formula	space group	functional	remark	result
Be15GeO17	Pmm2	ML-r2SCAN+rVV10	-	longitudinal sound velocity 10.40 km/s
BaIrSi	#198	ML-r2SCAN	-	Im ε_inter at ħω = 0.75 eV 14.5
Fr3InBr6	#14	ML-r2SCAN+SOC	-	valence-band spin-splitting coefficient α 0.0000 eV Å
Lu2Si2O7(110) [C2/m] covered by YPd3(100) [Pm-3m]	-	ML-r2SCAN+rVV10 with HSE06 band edges	this method failed a lab check	p-type Schottky barrier height 4.70 eV